Mg2NbN3 [C2/c], (11-1) surface by ML-r2SCAN -> ionization energy 4.73 eV
(100) KAgNb$_2$Si$_4$O$_{14}$ surface [P2$_1$] by ML-r2SCAN -> ionization energy 6.26 eV
(001) RaCaTiO$_4$ surface [P4/nmm] by ML-r2SCAN+rVV10 -> ionization energy 3.36 eV
(001) Fr$_2$CaBr$_4$ surface [I4/mmm] by ML-r2SCAN+rVV10 -> ionization energy 6.15 eV
(110) chalcopyrite magnesium germanium diarsenide surface by ML-PBEsol -> ionization energy 5.32 eV
lithium triniobate (LiNb$_3$O$_8$) [Pm-3m], (111) surface by ML-r2SCAN -> ionization energy 7.71 eV
(10-10) Ba$_3$Pb$_3$O$_6$(BO$_3$)$_2$ surface [P31m] by ML-r2SCAN -> ionization energy 5.56 eV
Ba2Zn2TeN2O [R-3m], (10-14) surface by ML-r2SCAN+rVV10 -> ionization energy 3.22 eV
(401) ZnMnV$_2$O$_8$ surface [C2/m] by ML-r2SCAN+U -> ionization energy 8.07 eV
(101) RbCoHfS$_3$ surface [P2$_1$/m] by ML-r2SCAN+rVV10 -> ionization energy 3.41 eV
(112) Cu$_3$TaSe$_2$S$_2$ surface [Cmm2] by ML-r2SCAN+rVV10 -> ionization energy 5.00 eV
barium divanadate (Ba$_2$V$_2$O$_7$) [C2/m], (20-1) surface by ML-r2SCAN -> ionization energy 6.55 eV